Estimated by a model fitted to DFT

Q: What does ML-estimated r²SCAN+rVV10 give for Pt(001) on TaN-terminated TaN(10−11) (tungsten carbide structure) (remark: this method has passed no lab check, and failed one on pairs that react)?
A: The interface separation energy is 4.06 J/m².

Q: What does ML-estimated r²SCAN+rVV10 give for P63/mmc Be(10-11) on Pm-3m YZn(110)?
A: The work of separation per unit area is 2.62 J/m².

Task: estimate the ML-estimated r²SCAN+rVV10 result for I4/mmm Sr4As2O(001) on F-43m BAs(100).
Answer: work of separation per unit area 1.37 J/m²

Q: What does ML-estimated r²SCAN+rVV10 give for Pm-3m MgAg(110) on Pm-3m LuPd(111)?
A: The work of separation per unit area is 2.15 J/m².

Q: What does ML-estimated r²SCAN+rVV10 give for I-42d CuAlS2(101)/Fd-3m Ge(110)?
A: The work of separation per unit area is 0.96 J/m².

Task: estimate the ML-estimated r²SCAN+rVV10 result for Pm-3m TiRu(100)/I4/m Nb5Te4(100).
Answer: work of separation per unit area 2.16 J/m²

Task: estimate the ML-estimated r²SCAN+rVV10 result for Pnnm Pd2B(101)/Fd-3m Si(110) (remark: this method failed a lab check: work of separation).
Answer: work of separation per unit area 2.5 J/m²

Q: What does ML-estimated r²SCAN+rVV10 give for Tl(0001) on HfGeO4(001) (scheelite structure) (remark: this method failed a lab check: a work of adhesion's change between two substrates)?
A: The interface separation energy is 0.5 J/m².

Task: estimate the ML-estimated r²SCAN+rVV10 result for Fd-3m Bi2Ru2O7(111)/Pmn21 Cu3AsS4(010) (remark: this method failed a lab check: work of separation).
Answer: work of separation per unit area 1.1 J/m²

Task: estimate the ML-estimated r²SCAN+rVV10 result for I4/mmm TaNi2(001)/P63/mmc Ta3AlC2(0001).
Answer: work of separation per unit area 5.25 J/m²

Q: What does ML-estimated r²SCAN+rVV10 give for P63/mmc Pt2Si3(0001)/Pnma PdSi(011)?
A: The work of separation per unit area is 2.43 J/m².

Task: estimate the ML-estimated r²SCAN+rVV10 result for P42/mnm Ti2N(110)/Pm-3m NiAl(110).
Answer: work of separation per unit area 3.39 J/m²

Task: estimate the ML-estimated r²SCAN+rVV10 result for I4/m Nb4N5(001)/C2/m NbAs2(20-1).
Answer: work of separation per unit area 1.43 J/m²

Q: What does ML-estimated r²SCAN+rVV10 give for Pnma YCuS2(100)/P4/nmm BiOI(001)?
A: The work of separation per unit area is 0.28 J/m².

Task: estimate the ML-estimated r²SCAN+rVV10 result for P-3m1 Ta2C(10-10)/I4/m Ga2Te5(121) (remark: this method failed a lab check: work of separation).
Answer: work of separation per unit area 3.34 J/m²

Q: What does ML-estimated r²SCAN+rVV10 give for P213 RuSi(100)/P3121 BiPO4(10-10)?
A: The work of separation per unit area is 1.2 J/m².

Task: estimate the ML-estimated r²SCAN+rVV10 result for Pmmn CuTe(001)/Pm-3n V3Si(111).
Answer: work of separation per unit area 2.38 J/m²

Q: What does ML-estimated r²SCAN+rVV10 give for Im-3m Cr(100)/Pnma Ni2Ge(001)?
A: The work of separation per unit area is 4.07 J/m².

Q: What does ML-estimated r²SCAN+rVV10 give for C2/m AlNbO4(20-1)/Fm-3m RbI(100)?
A: The work of separation per unit area is 0.23 J/m².

Task: estimate the ML-estimated r²SCAN+rVV10 result for Pmmn Cu3Al(100)/P63/mmc Ti(0001).
Answer: work of separation per unit area 3.95 J/m²

Task: estimate the ML-estimated r²SCAN+rVV10 result for F-43m BP(110)/Fm-3m Li2Te(110).
Answer: work of separation per unit area 0.84 J/m²

Q: What does ML-estimated r²SCAN+rVV10 give for P63/mmc AlTi4N3(0001)/C2/c ZrMo2O8(20-1) (remark: this method failed a lab check: work of separation)?
A: The work of separation per unit area is 4.41 J/m².

Task: estimate the ML-estimated r²SCAN+rVV10 result for P6/mmm SrAg5(10-10) on P212121 BeO2H2(001) (remark: this method failed a lab check: work of separation).
Answer: work of separation per unit area 0.77 J/m²

Q: What does ML-estimated r²SCAN+rVV10 give for R-3m B6P(0001) on Fm-3m Be2C(111)?
A: The work of separation per unit area is 1.98 J/m².